Predictions of a model fitted to DFT for known or invented materials (not simulated directly):

When Os8AgSc2Mg6Ca4 (#229) is calculated with ML-r2SCAN, the rigidity modulus is 40.3 GPa.
We ran ML-r²SCAN+rVV10 with HSE06 band edges on a C2/m NbTe2 (10-1) contact to Fm-3m MgO (100) (remark: this method failed a lab check) and found that its Schottky barrier to the conduction band is 5.05 eV.
We ran ML-r²SCAN with hybrid band edges on amorphous Ga0.6Tm0.4O1.7 on GaN (remark: a learned potential made the glass; this method failed a lab check; 4f levels left out) and found that its conduction band discontinuity (Ga0.6Tm0.4O1.7 relative to GaN) is 0.92 eV.
When a V3Ge/AlN (10-10) Schottky contact is calculated with ML-r2SCAN, the interfacial energy per unit area (γ_int) is 2.37 J/m².
When amorphous Ga32Se55Te13 is calculated with ML-r²SCAN with HSE06's shift (remark: a learned potential made the glass; this method failed a lab check), the estimated optical band gap (Tauc) is 1.27 eV.
When K4SeCl2 (#141) is calculated with ML-r2SCAN, the optical dielectric constant calculated with r2SCAN is 2.55.
When gold containing dissolved sodium at 450 kelvin is calculated with ML-r2SCAN, the GB segregation free energy is -0.26 eV.
When the BiCs3O(01-12) surface (#161) (from the bulk band edges) is calculated with ML-r2SCAN, the ionization potential is 1.98 eV.
We ran ML-r²SCAN+rVV10 on Ru (0001) on TeO2 (101) (remark: this method failed a lab check) and found that its W_sep is 1.49 J/m².
We ran ML-r²SCAN+rVV10 on 27.4In2O3-43.3SiO2-29.3WO3 glass (mol%) (remark: a learned potential made the glass) and found that its formation energy is -2.31 eV atom⁻¹.
We ran ML-r²SCAN+rVV10 on K2Li2CaMgSi2Te8 (Fddd) and found that its estimated VBM–CBM gap is 1.43 eV.
We ran ML-r²SCAN+rVV10 on Mg (0001) on PtCoO2 (11−20) (remark: this method failed a lab check) and found that its W_sep is 3.19 J/m².